Task: estimate the ML-r²SCAN result for Mg₂AlSbO₆ (R-3).
Answer: static k value 11.0

Q: What does ML-r²SCAN give for a dilute S solute in W (Im-3m)?
A: The heat of solution ΔH_sol from the pure element is 2.77 eV.

Task: estimate the ML-r2SCAN+rVV10 result for a-Ta₅₂Al₂₁O₇H₂₀ (at.%, ρ = 2.209 g/cm³) (remark: a learned potential made the glass).
Answer: elastic modulus (E) 161 GPa

Task: estimate the ML-r2SCAN+rVV10 result for a-Ge₃₀Te₄₄Se₂₆ (at.%) (remark: a learned potential made the glass).
Answer: elastic modulus (E) 19.1 GPa